Machine-learning estimates, not calculations

formula	symmetry	case	method	remark	result
Cu2O	-	interstitial Br atom in charge state -1, cuprite	estimated r2SCAN	-	diffusion barrier 0.53 eV
diamond-cubic germanium	Fd$\bar{3}$m	substitutional vanadium complexed with a germanium vacancy	ML-HSE06	shallow levels aren't counted	transition level below conduction band (-2/-3) 0.27 eV
α-Al2O3	-	Ge replacing an Al atom paired with Li substituting for Al	ML-estimated HSE06	shallow levels aren't counted	0/-1 thermodynamic level (from VBM) 1.07 eV
wurtzite GaN	-	As_N-W_Ga complex	ML-estimated HSE06	-	energy released by the reaction As_N(0) + W_Ga(+1) → As_N–W_Ga(+1) 0.51 eV